Estimates for ideal, clean interfaces

cubic Pd₃Sn(111) with a rhombohedral Zr₃O(0001) overlayer by ML-predicted r2SCAN+rVV10 → W_sep 3.97 J m-2
trigonal SiTe₂(0001) with a pyrochlore Bi₂Ru₂O₇(111) overlayer by ML-predicted r2SCAN+rVV10 → W_sep 0.88 J m-2
Pm-3m TmMg(100) on P63/mmc Ta2GaC(0001) by ML-predicted r2SCAN+rVV10 → W_sep 3.39 J m-2
cementite-type Cr₃C(010) with a cubic PrB₆(111) overlayer by ML-predicted r2SCAN+rVV10 → W_sep 3.99 J m-2
rhombohedral AgInO₂(011̄2) with a tetragonal ThOTe(001) overlayer by ML-predicted r2SCAN+rVV10 → W_sep 0.47 J m-2
hexagonal BeO(101̄0) with a PbFCl-type BaHBr(001) overlayer by ML-predicted r2SCAN+rVV10 → W_sep 0.6 J m-2
cubic Rb₂O(100) with a rhombohedral InSe(0001) overlayer by ML-predicted r2SCAN+rVV10 → W_sep 0.31 J m-2
monoclinic Y₂Si₂O₇(110) with a trigonal HfSe₂(0001) overlayer by ML-predicted r2SCAN+rVV10 → W_sep 0.4 J m-2
tetragonal CuAlS₂(103) with a hexagonal NiSb(101̄0) overlayer by ML-predicted r2SCAN+rVV10 (remark: this method failed a lab check: work of separation) → W_sep 0.7 J m-2
In(101) on top of ζ-Fe2N-type V₂C(110) by ML-predicted r2SCAN+rVV10 (remark: this method has passed no lab check, and failed one on pairs that react) → W_sep 2.62 J m-2
hexagonal AgCoO₂(0001) with a tetragonal PbClF(001) overlayer by ML-predicted r2SCAN+rVV10 → W_sep 0.61 J m-2
P6222 NbSi2(0001) on C2/m TiO(001) by ML-predicted r2SCAN+rVV10 → W_sep 2.78 J m-2